compound & symmetry & system & functional & remark & result \\
\hline
MgCu2-type YPt₂(100)/cubic In₂O₃(100) & - & - & ML-r2SCAN+rVV10 with HSE06 band edges & this method failed a lab check & φBn -0.5 eV \\
non-crystalline As₅₇Ge₂₁Se₂₂ & - & - & ML-r2SCAN with HSE06's shift & a learned potential made the glass; this method failed a lab check & predicted Tauc gap 0.9 eV \\
BiLi3Te4 & I-42m & neutral Te vacancy, Te-rich & ML-r2SCAN & - & E_f 0.5 eV \\
WNi₄ on a Cd₂SeTe(110) substrate & - & - & ML-r2SCAN with HSE06 band edges & this method failed a lab check & φBn -0.2 eV \\
Nd₄Nb₂Te₂CO & No. 194 & - & ML-r2SCAN & without LO-TO splitting & top zone-centre optical mode 664 1/cm \\
Ce(001) on a Li₂CO₃(001) substrate & - & - & ML-r2SCAN+rVV10 & this method failed a lab check & work of interfacial separation per unit area 0.6 J m⁻² \\
NaBaYTe₃ & No. 63 & - & ML-r2SCAN+rVV10 & - & E_f -1.7 eV per atom \\
F-43m InSb(110) on P63/mmc GaSe(0001) & - & - & ML-r2SCAN+rVV10 with HSE06 band edges & - & barrier height for holes going from InSb to GaSe 0.9 eV \\